Calculated results with some random noise added

1. alpha-Al2O3 [R-3c], C substituting for O beside a C atom occupying an O site: approximate HSE06 (remark: C_O–C_O(+4) may not be converged; the host may rearrange around C_O–C_O(+4); a level of C_O–C_O may be missing) distance of the +4/+2 level below the conduction band 6.3 eV
2. InGaAs2 [P-4m2], migration of interstitial ruthenium, ordered zinc-blende, charge +2: approximate r2SCAN (remark: At the highest saddle the closed shell isn't the lowest electronic state; If the spin changes on the way, to 2 unpaired electrons, the barrier in r2SCAN could be as low as 0.74 eV; If the spin changes on the way, to 2 unpaired electrons, the barrier in HSE06 could be as low as 0.81 eV) energy barrier for diffusion (excluding formation) (within the (0 0 1) plane) 0.43 eV
3. 4H-SiC, boron substituting for silicon next to chlorine on the carbon site: approximate HSE06 binding energy for B_Si(-1) + Cl_C(0) → B_Si–Cl_C(-1) 1.67 eV
4. polar orthorhombic HfO2 [Pca21], C_O-H_i complex: approximate HSE06 +1/-1 level below the conduction band minimum 2.68 eV
5. wurtzite AlN [P63mc], vacancy on the N site: approximate HSE06 E(+3/+2) − E_VBM 1.26 eV
6. HfSiO4 [I41/amd], substitutional Ti on the Hf site next to substitutional B on the Si site: approximate HSE06 binding energy at E_F = the conduction band's bottom -0.05 eV
7. α-quartz SiO2 [P3221], Sn substituting for Si paired with a vacancy on the O sublattice at nearest-neighbour distance: approximate HSE06 binding energy (positive if they attract) (between neutral defects) 2.66 eV
8. zircon-type ZrSiO4, Al_Si-La_Zr pair: approximate HSE06 transition level above valence band (-1/-2) 1.17 eV